Compound	Symmetry	System	Method	Remark	Result
Cmcm CrB(111) on P63mc AlN(11-20)	-	-	ML-r2SCAN+rVV10	this method failed a lab check	interfacial work of separation 2.1 J/m^2
Lu3HgSn6	Cmmm	(010) surface	ML-r2SCAN+rVV10	-	surface formation energy 0.9 J/m^2
Rb2NaIn4SbP4	P21/c	P vacancy	ML-r2SCAN with HSE06 band edges	further charges may be stable	(1+/0) level relative to the valence band maximum 0.7 eV
monoclinic CuVI4 (copper vanadium iodide)	P21/c, no. 14	-	ML-r²SCAN	-	K_0 13 GPa
Na9Li3Y4F24	C2/m	at 300 K	ML-r2SCAN+U	-	lattice contribution to thermal conductivity in the isotopically pure limit 1.4 W/(m·K)
InGaP2(110) covered by CaBi2	-	-	ML-r²SCAN	-	specific interfacial energy -0.1 J/m^2
orthorhombic Zn2In3Mo4O14 (zinc indium molybdenum oxide)	Pnma, no. 62	-	ML-r2SCAN+U	without LO-TO splitting	maximum zone-center phonon frequency (no LO-TO splitting) 769 cm⁻¹
cubic MgTi2Se4 (magnesium titanium selenide)	Fd-3m, no. 227	(111) slab	ML-r²SCAN	-	surface formation energy 0.6 J/m^2
junction between Sr0.5Pb0.5Hf0.5Ge0.5O3 and NaSbO3, (001) orientation, at the in-plane lattice constant of NaNbO3	-	-	an ML model of a dielectric-dependent hybrid + spin-orbit coupling	this method failed a lab check	hole barrier from Sr0.5Pb0.5Hf0.5Ge0.5O3 into NaSbO3 1.7 eV
MgS	Pmmn	(103) surface	ML-r²SCAN	-	surface formation energy 0.5 J/m^2
CdZnF4	Cmc21	O on F's site, in the growth that favours it most	ML-r2SCAN with HSE06 band edges	further charges may be stable	formation energy with the Fermi level at midgap 1.9 eV
NbZn3	Pm-3m	(111) surface	ML-r²SCAN	-	E_vac − E_F 4.2 eV
amorphous Si62Ir38 oxynitride with 48% N	-	-	ML-r2SCAN+rVV10	a learned potential made the glass	volumetric mass density 5.5 g/cc
monoclinic Cs2Cd3S6 (cesium cadmium sulfide)	C2/c, no. 15	(110) slab	ML-r2SCAN+rVV10	-	ionization potential (IP) 4.3 eV
tetragonal intermetallic AcMg2Ag4(101) surface	I4/mmm, no. 139	-	an ML model of the study of adsorption in HSE06+D4 (starting from r2SCAN's structures)	-	energy change on hydrogen adsorption using the HSE06 hybrid functional with Grimme's D4 dispersion -0.5 eV
Fd-3m ZnGa2O4(111) on Pbcn Rh2S3(100)	-	-	ML-r2SCAN+rVV10 with HSE06 band edges	-	hole barrier from ZnGa2O4 into Rh2S3 -1.8 eV
trigonal SrNb2O6 (strontium niobium oxide)	P-3m1, no. 164	-	ML-HSE06	-	optical dielectric constant 3.9
melt-quenched amorphous Al0.67Sr0.33O1.335	-	-	ML-r2SCAN with HSE06's shift	a learned potential made the glass; this method failed a lab check	estimated Tauc gap 5.2 eV
monoclinic Ga2Ge2O7	C2/c, no. 15	-	ML-HSE06	-	static dielectric constant 8
tetragonal Rb6Sn2SbAuBr16	P4122, no. 91	-	ML-HSE06	-	estimated band gap E_g 1.6 eV
amorphous Se80La20 oxynitride with 29% N	-	-	ML-HSE06	a learned potential made the glass	estimated band gap E_g including band-tail states 3.4 eV
orthorhombic intermetallic Ca2LaHg3	Cmmm, no. 65	-	ML-r²SCAN	-	K_0 44 GPa
La2MnCrO6	P21/c	-	ML-HSE06	-	optical dielectric constant 5.3
RbTa(AsO4)2	C2/m	-	ML-r²SCAN	-	mean linear CTE at 300 K 14 ppm/°C
orthorhombic GaGeSe	Pmmn, no. 59	-	ML-r2SCAN+rVV10	-	estimated band gap E_g 0.4 eV
alpha-SrGe(PO4)2	-	-	ML-HSE06	-	static dielectric constant 8
orthorhombic Y2ZnSe (yttrium zinc selenide)	Cmcm, no. 63	-	ML-r²SCAN	-	ω_p 3.1 eV
amorphous Hf0.8P0.2O1.8N0.2 on Ga2AsP	-	-	ML-r2SCAN with hybrid band edges	a learned potential made the glass; this method failed a lab check	conduction band offset (Hf0.8P0.2O1.8N0.2 relative to Ga2AsP) 1.9 eV
LiAlO2(100) with a Pb(111) overlayer	-	-	ML-r2SCAN+rVV10	this method failed a lab check	interfacial work of separation 0.3 J/m^2
melt-quenched amorphous In0.68Zn0.15Ga0.11Ge0.06O1.455	-	-	ML-r²SCAN	a learned potential made the glass	low-frequency dielectric constant 15
β-TeO3(0001) on top of tetragonal CuGaSe2(103)	-	-	ML-r2SCAN+rVV10 with HSE06 band edges	-	hole barrier from TeO3 into CuGaSe2 -2.7 eV
cubic Zn	Fm-3m, no. 225	isolated Au solute atom	ML-r²SCAN	-	heat of solution ΔH_sol from the pure element -0.1 eV